Estimated by a model fitted to DFT

ML-HSE06 gives a nearest-neighbor pair of an extra, interstitial Cr atom and a N atom occupying an O site in polar orthorhombic HfO2 (remark: shallow levels aren't counted) a charge transition level (+2/+1) below the conduction band minimum of 3.61 eV.